ML estimates for possibly hypothetical materials (not calculations):

| compound | symmetry | functional | result |
|---|---|---|---|
| Zn2TeSe | Pna21 | ML-r2SCAN+rVV10 | average electron effective mass 0.128 m0 |
| Ca₂MgAu₃In₄ | P-4m2, no. 115 | ML-r2SCAN meta-GGA | estimated E_gap 0.00 eV |
| tetragonal ZnF₂(110)/trigonal ZrSe₂(0001) stack | - | ML-r2SCAN+rVV10 with HSE06 band edges | ΔEv (ZnF₂ relative to ZrSe₂) -4.37 eV |
| HfCr₂FeSi₈ | Immm, no. 71 | ML-r2SCAN meta-GGA | formation enthalpy -0.26 eV atom⁻¹ |